ML-r2SCAN+U predicts that the neutral Vac_Mg defect in MgMn2O4 (#141) (under magnesium-rich conditions) has a defect formation energy of 6.81 eV. ML-r2SCAN predicts that the neutral Vac_Mo defect in BiMoO4Cl (#12) (under molybdenum-rich conditions) has a defect formation energy of 11.18 eV. ML-r2SCAN predicts that the neutral Vac_S defect in K4CoP2S8 (#2) (under sulfur-rich conditions) has a defect formation energy of 1.44 eV. ML-r2SCAN gives the neutral Vac_O defect in Y2Th7O12 (#14) (under oxygen-rich conditions) a defect formation energy of 6.53 eV. ML-r2SCAN predicts that the neutral Vac_Sr defect in SrBi2O4 (#62) (under strontium-rich conditions) has a defect formation energy of 8.23 eV. ML-r2SCAN gives the neutral Vac_O defect in HgTiO3 (#99) (under oxygen-rich conditions) a defect formation energy of 2.47 eV. ML-r2SCAN predicts that the neutral Vac_Cd defect in BaCd4Ge3 (#123) (under cadmium-rich conditions) has a defect formation energy of 0.60 eV. ML-r2SCAN predicts that the neutral Vac_Sr defect in RbSr2BiO5 (#14) (under strontium-rich conditions) has a defect formation energy of 8.89 eV. ML-r2SCAN+rVV10 gives the neutral Vac_S defect in SeS3 (#113) (under sulfur-rich conditions) a defect formation energy of 0.56 eV. ML-r2SCAN predicts that the neutral Vac_O defect in YCu5O4 (#13) (under oxygen-rich conditions) has a defect formation energy of 3.37 eV. ML-r2SCAN gives the neutral Vac_Ta defect in Ta5Pd3 (#193) (under tantalum-rich conditions) a defect formation energy of 2.15 eV. ML-r2SCAN+rVV10 gives the neutral Vac_Al defect in BaAlPd2 (#15) (under aluminum-rich conditions) a defect formation energy of 2.34 eV. ML-r2SCAN gives the neutral Vac_O defect in Mg2Ag3AsPbO7 (#193) (under oxygen-rich conditions) a defect formation energy of 2.92 eV. ML-r2SCAN gives the neutral Vac_La defect in Tb2LaO2 (#139) (under lanthanum-rich conditions) a defect formation energy of 1.80 eV. ML-r2SCAN predicts that a neutral V vacancy in V2MoFe (P4/mmm) (V-rich) has a defect formation energy of 3.05 eV. ML-r2SCAN gives the neutral Vac_S defect in BaNi4S2 (#136) (under sulfur-rich conditions) a defect formation energy of 3.30 eV.